Estimated by a model fitted to DFT

Compound & Space group & Case & Functional & Remark & Result \\
\hline
α-Al2O3 & R-3c & vacancy of O next to interstitial C & ML-predicted HSE06 & - & binding energy of the complex for $\mathrm{V_{O}}^{2+}$ + $\mathrm{C_{i}}^{2+}$ -> ($\mathrm{V_{O}}$-$\mathrm{C_{i}}$)$^{4+}$ (isolated defects minus complex) 0.36 eV \\
α-quartz SiO$_2$ & - & O-K pair ($\mathrm{O_{i}}$–$\mathrm{K_{i}}$) & ML-HSE06 & - & binding energy of the complex for $\mathrm{K_{i}}^{+}$ + $\mathrm{O_{i}}^{-}$ -> ($\mathrm{K_{i}}$-$\mathrm{O_{i}}$)$^{0}$ (isolated defects minus complex) 1.7 eV \\
tetragonal ZrO$_2$ & P4$_2$/nmc & diffusion of interstitial Mn, net charge +4 & estimated r2SCAN & - & migration barrier 2.35 eV \\
4H-SiC & P63mc & Si on C's site next to Zn on Si's site & estimated HSE06 & - & binding energy of the complex for $\mathrm{Si_{C}}^{0}$ + $\mathrm{Zn_{Si}}^{2-}$ -> ($\mathrm{Si_{C}}$-$\mathrm{Zn_{Si}}$)$^{2-}$ (isolated defects minus complex) -0.04 eV \\
InGaZnO4 & P2/m & Be on In's site next to Mg on Ga's site, an ordered alloy & surrogate HSE06 & shallow levels aren't counted & E$_{CBM}$ - E(-/2-) 1.75 eV \\
wurtzite GaN & P63mc & Fe on Ga's site next to Y on Ga's site & surrogate HSE06 & - & binding energy of the complex for $\mathrm{Fe_{Ga}}^{0}$ + $\mathrm{Y_{Ga}}^{0}$ -> ($\mathrm{Fe_{Ga}}$-$\mathrm{Y_{Ga}}$)$^{0}$ (isolated defects minus complex) 0.07 eV \\
diamond-cubic Ge & Fd$\bar{3}$m & diffusion of interstitial Bi, singly negative & surrogate r2SCAN & - & migration barrier 1.14 eV \\
2H-MoS2 & P63/mmc & As on S's site next to O on S's site & ML-HSE06 & - & binding energy of the complex for E$_F$ at the CBM (isolated defects minus complex) 0.05 eV \\
rutile (TiO$_2$) & - & H-C pair ($\mathrm{H_{i}}$–$\mathrm{C_{O}}$) & ML-predicted HSE06 & - & binding energy of the complex for $\mathrm{C_{O}}^{2+}$ + $\mathrm{H_{i}}^{+}$ -> ($\mathrm{C_{O}}$-$\mathrm{H_{i}}$)$^{3+}$ (isolated defects minus complex) 0.68 eV \\
beta-Si$_3$N$_4$ & - & Y-Ca pair ($\mathrm{Y_{Si}}$–$\mathrm{Ca_{Si}}$) & ML-HSE06 & - & binding energy of the complex for $\mathrm{Ca_{Si}}^{0}$ + $\mathrm{Y_{Si}}^{-}$ -> ($\mathrm{Ca_{Si}}$-$\mathrm{Y_{Si}}$)$^{-}$ (isolated defects minus complex) 0.75 eV \\
C & Fd-3m & Ti migration by the interstitial mechanism, diamond-cubic, charge +2 & ML-estimated r2SCAN & - & migration barrier 1.96 eV \\
HfO$_2$ & Pca2$_1$ & Sc-As pair ($\mathrm{Sc_{Hf}}$–$\mathrm{As_{O}}$) & surrogate HSE06 & - & binding energy of the complex for $\mathrm{As_{O}}^{3+}$ + $\mathrm{Sc_{Hf}}^{-}$ -> ($\mathrm{As_{O}}$-$\mathrm{Sc_{Hf}}$)$^{2+}$ (isolated defects minus complex) 1.15 eV \\
diamond cubic Si & Fd$\bar{3}$m & Pd-Mg pair ($\mathrm{Pd_{Si}}$–$\mathrm{Mg_{Si}}$) & ML-estimated HSE06 & - & binding energy of the complex for E$_F$ at the CBM (isolated defects minus complex) 0.81 eV \\
BN & F$\bar{4}$3m & Y-Ca pair ($\mathrm{Y_{B}}$–$\mathrm{Ca_{B}}$) & ML-HSE06 & - & binding energy of the complex for $\mathrm{Ca_{B}}^{0}$ + $\mathrm{Y_{B}}^{0}$ -> ($\mathrm{Ca_{B}}$-$\mathrm{Y_{B}}$)$^{0}$ (isolated defects minus complex) 0.93 eV \\
BeO & P63mc & Ta migration by the interstitial mechanism, wurtzite, charge +1 & ML-r2SCAN & - & migration barrier 1.76 eV \\
rhombohedral LaAlO$_3$ & - & Li-K pair ($\mathrm{Li_{La}}$–$\mathrm{K_{Al}}$) & surrogate HSE06 & - & binding energy of the complex for E$_F$ at midgap (isolated defects minus complex) 0.22 eV \\
ZnS & F-43m & Ge migration by the interstitial mechanism, zinc-blende, charge +2 & ML-predicted r2SCAN & - & migration barrier 0.89 eV \\
zincite (ZnO) & - & Na-I pair ($\mathrm{Na_{i}}$–$\mathrm{I_{O}}$) & ML-estimated HSE06 & - & binding energy of the complex for E$_F$ at the VBM (isolated defects minus complex) -0.35 eV \\
HfZrO$_4$ & Pc & Sr-Cd pair ($\mathrm{Sr_{Hf}}$–$\mathrm{Cd_{Zr}}$), an ordered alloy & ML-estimated HSE06 & shallow levels aren't counted & E(2+/+) - E$_{VBM}$ 0.45 eV \\
hexagonal La$_2$O$_3$ & P$\bar{3}$m1 & diffusion of interstitial Ag, doubly positive & ML-r2SCAN & - & migration barrier 1 eV \\
zinc blende SiGe & F$\bar{4}$3m & Sn-S pair ($\mathrm{Sn_{Ge}}$–$\mathrm{S_{Si}}$), an ordered alloy & surrogate HSE06 & - & binding energy of the complex for $\mathrm{S_{Si}}^{+}$ + $\mathrm{Sn_{Ge}}^{0}$ -> ($\mathrm{S_{Si}}$-$\mathrm{Sn_{Ge}}$)$^{+}$ (isolated defects minus complex) 0.27 eV \\
monoclinic Ga$_2$O$_3$ & - & Ni-N pair ($\mathrm{Ni_{i}}$–$\mathrm{N_{O}}$) & ML-HSE06 & shallow levels aren't counted & E(3+/2+) - E$_{VBM}$ 0.96 eV \\
zinc blende GaAs & - & Re-K pair ($\mathrm{Re_{Ga}}$–$\mathrm{K_{Ga}}$) & ML-estimated HSE06 & shallow levels aren't counted & E(+/0) - E$_{VBM}$ 0.12 eV \\
bixbyite In2O3 & Ia-3 & Ca on In's site next to interstitial N & ML-estimated HSE06 & shallow levels aren't counted & E(2+/+) - E$_{VBM}$ 0.84 eV \\